Estimates from a network trained on simulations for possibly hypothetical materials (not simulated directly).

Task: estimate the ML-HSE result for Sc₂S₃ in R-3.
Answer: electronic contribution to the dielectric constant 6.43

Task: estimate the ML-r2SCAN+rVV10 with HSE06 band edges result for Pnma LaAsTe(001) on Fm-3m RbCl(110).
Answer: valence-band offset (LaAsTe minus RbCl) 4.15 eV

Q: What does ML-r²SCAN give for the (11-20) surface of Hf2PdGe3 in P63/mmc?
A: The vacuum work function is 4.47 eV.

Task: estimate the ML-HSE result for LaCoAlGe2 in I-4m2.
Answer: predicted electronic band gap 0.00 eV

Task: estimate the ML model of a dielectric-dependent hybrid + SOC result for the interface of Sr₀.₅Ca₀.₅Hf₀.₂₅Sn₀.₇₅O₃ with LaScO₃ grown on SrZr₀.₅Hf₀.₅O₃(001) (remark: this method failed a lab check).
Answer: conduction-band offset (LaScO₃ minus Sr₀.₅Ca₀.₅Hf₀.₂₅Sn₀.₇₅O₃) 1.65 eV

Task: estimate the ML-r2SCAN, quasi-harmonic to first order result for Cu5Ag5Te2S6 in P1.
Answer: r2SCAN-calculated average linear thermal expansivity at T = 300 K 12.3 10⁻⁶/K

Task: estimate the ML-r²SCAN result for a PtOs/amorphous SiO₂ stack (remark: a learned potential made the glass).
Answer: rigid work of separation 0.44 J m⁻²

Task: estimate the ML-r2SCAN+rVV10 with HSE06 band edges result for the antifluorite Na₂O(111)/rhombohedral AlF₃(01-12) heterointerface.
Answer: valence-band offset (Na₂O minus AlF₃) 7.04 eV

Task: estimate the ML-r2SCAN+rVV10 result for Mn₁₄Te₁₄MoSe₈ in P3m1.
Answer: E_f -0.54 eV atom⁻¹

Q: What does ML-r2SCAN+U give for NiBa₂F₆ in I4/mmm?
A: The incompressibility is 73 GPa.

Q: What does ML-r2SCAN+rVV10 give for Ca₃Ba₂Sb₄(210) in P2₁/c (from the bulk band edges)?
A: The E_vac − E_VBM is 3.58 eV.

Task: estimate the ML-r²SCAN result for the (100) surface of Cs2Mg2Al(PO4)3 in C2.
Answer: E_vac − E_VBM 5.75 eV

Task: estimate the ML-r²SCAN result for InYS₃ in P2₁/m.
Answer: r2SCAN electronic dielectric constant 5.31

Task: estimate the ML-r2SCAN+rVV10 result for cubic TiW(111) [bcc (111)]/orthorhombic perovskite KNbO₃(010), lattice match 4 (remark: this method failed a lab check).
Answer: work of separation 2.32 J m⁻²

Q: What does ML-DD-RSH-CAM with spin-orbit coupling give for Ba4WS7F in Cm?
A: The predicted electronic band gap is 2.10 eV.

Q: What does ML-r²SCAN give for the Rh_Pt–Pt_Rh double antisite in Sn₂Pt₉Rh in P6/mmm (charge: 0)?
A: The ΔE for site exchange of a nearby atom pair is -0.08 eV.

Task: estimate the ML-r2SCAN+rVV10 result for GaScTe2 in Pmna.
Answer: shear modulus G 25.2 GPa

Q: What does ML-r²SCAN give for crystalline Ti3Os on amorphous HfO2 (remark: a learned potential made the glass; this method failed a lab check)?
A: The EWF is 3.74 eV.

Task: estimate the ML-r²SCAN result for Zr₃CeO₈ in P2/m (remark: without LO-TO splitting).
Answer: highest Γ-point phonon frequency 706 cm-1

Task: estimate the ML model of a dielectric-dependent hybrid + SOC result for the interface of SrₓPb₁₋ₓHfO₃ (x = 0.5) with SrZrₓHf₁₋ₓO₃ (x = 0.5) grown on PbSnO₃(001) (remark: this method failed a lab check).
Answer: conduction-band offset (SrZr₀.₅Hf₀.₅O₃ minus Sr₀.₅Pb₀.₅HfO₃) 0.68 eV

Task: estimate the ML-r²SCAN result for Pt₂ZrB in I-43d.
Answer: average linear thermal expansion coefficient at 300 K 8.7 10⁻⁶/K

Task: estimate the ML-r2SCAN+rVV10 result for La4Sb3 in P-3m1.
Answer: shear modulus G 25.0 GPa

Task: estimate the ML model of a dielectric-dependent hybrid + SOC result for BaZr0.75Ti0.25O3/Ba0.5Ca0.5HfO3 on BaSnO3(001) (remark: this method failed a lab check).
Answer: conduction-band offset (Ba₀.₅Ca₀.₅HfO₃ minus BaZr₀.₇₅Ti₀.₂₅O₃) 1.50 eV

Task: estimate the ML-r2SCAN with HSE06 band edges result for Er5Ga3 on Ge(111) (remark: this method failed a lab check; 4f levels left out).
Answer: barrier height Φ_Bn 0.37 eV

Task: estimate the ML-r2SCAN+rVV10 result for the Sr(001)–C49-structured TiSi₂(111) interface (remark: this method failed a lab check).
Answer: work of separation 1.63 J m⁻²

Task: estimate the ML-r2SCAN+rVV10 result for VFe₂Se₄(20-3) in C2/m.
Answer: E_surf 0.49 J m⁻²

Task: estimate the ML-HSE result for Al₂Sr₆Te₃O₁₈ in Immm.
Answer: predicted electronic band gap 3.47 eV

Q: What does ML-r²SCAN give for Ti₃AgCa₃ in C2/m?
A: The incompressibility is 39.9 GPa.

Task: estimate the ML-r²SCAN result for the Ge_Re–Re_Ge double antisite in Ga₂ReGe in P4₂/mnm (charge: 0).
Answer: ΔE for site exchange of a nearby atom pair 3.35 eV

Task: estimate the ML-RPBE result for the (001) surface of Pd6Ag5Te in Immm.
Answer: E_ads(C) from RPBE 3.15 eV

Task: estimate the ML-r2SCAN+U result for PbSnCu₂YO₈ in P4mm (remark: without LO-TO splitting).
Answer: highest Γ-point phonon frequency 668 cm-1

Task: estimate the ML model of the study of adsorption in HSE06 (starting from r2SCAN's structures) result for Ti₃Zr₂Si₄(100) in P4₁2₁2.
Answer: ΔE_ads(CO) at the HSE06 level -2.71 eV